<!-- Ti0.93B0.07 ML-estimated shear modulus: 47.4 GPa -->